None of the values below was calculated or measured; each is a machine-learned estimate of what the named method would yield. Some random noise has been added.

The estimated HSE06 E_bind (energy released on pairing) for neutral defects for a calcium-for-silicon substitution next to a lanthanum-for-germanium substitution (CaSi–LaGe) in zincblende GeSi (F-43m, No. 216, ordered alloy structure) is 2.6 eV.
Q: What is the estimated HSE06 binding energy (positive if they attract) (between neutral defects) for Cr on Ge's site next to S on Ge's site in diamond-cubic Ge (Fd-3m)? A: 2.02 eV.
Going by estimated r²SCAN+rVV10, the relaxed interfacial work of separation for the Ni(001)/baddeleyite-structured ZrO2(-111) junction incorporating H at a dose of 6.8e14 cm^-2 (remark: this method failed a lab check: a work of adhesion's change between two substrates) should be about 0.9 J/m^2.
Evaluating the relaxed work of separation (impurity left on the energetically preferred surface) for a film of In(101) on tetragonal zirconia-structured HfO2(001) with H at 1.36 monolayer coverage at the interface (remark: not checked against measurements) with estimated r2SCAN gives 0.10 J/m^2.
Checked the estimated HSE06 E<sub>b</sub> for neutral pair from neutral constituents (positive if bound) for a substitutional Ca impurity at the Ge site adjacent to a substitutional Ni impurity at the Ge site in zincblende SiGe (an ordered alloy) and got about 1.03 eV.
This section concerns Sn on the W sublattice as a nearest neighbour of an added F atom on top of the layer in monolayer WS2, whose neutral-pair binding energy in estimated HSE06 is 1.0 eV.
Note that the estimated HSE06 binding energy for neutral defects (> 0 is attractive) for the carbon interstitial complexed with the nitrogen interstitial in Ge is 2.4 eV.
Within estimated HSE06, the Eb (isolated defects minus complex) for neutral pair from neutral constituents for the As-N pair (As_Be–N_O) in wurtzite beryllia (P6_3mc) comes to 8.46 eV.
As for one Mg atom in place of a host Ge atom located at the Ge(001)/Ni2Ge boundary (remark: an idealized interface), the interface segregation energy (referenced to the dopant inside the semiconductor, negative if the best interface site attracts it) with estimated r2SCAN comes out at -1.92 eV.
With estimated HSE06, the binding energy (positive if they attract) (between neutral defects) for the complex formed by Y at the Si position and an O interstitial in zinc blende SiGe (atomically ordered alloy) is 1.51 eV.
Within estimated r²SCAN+rVV10, the film-substrate work of separation (including relaxation, with the impurity remaining on the surface where it is more stable) for the Ir(111)/V-terminated VB2(0001) interface with an amount of B equivalent to 0.56 ML (remark: this method has passed no lab check, and failed one on pairs that react) comes to 4.8 J/m^2.
For a complex of one vacancy and two Be on adjoining lattice sites in diamond-cubic Ge (Fd-3m) after capturing the Fe interstitial, we find the estimated HSE06 interstitial binding energy (relative to the existing neutral cluster and a distant neutral interstitial, positive if bound) to be about 2.60 eV.
Checked the estimated HSE06 E_b for neutral defects (energy cost of separating the pair) for the complex formed by substitutional scandium and tungsten at an interstitial site in silicon and got about 2.2 eV.
The binding energy Eb (neutral defects, positive means attraction) for a defect pair of substitutional Sn and Hf in an interstitial position in Ge, according to estimated HSE06, is about 0.1 eV.
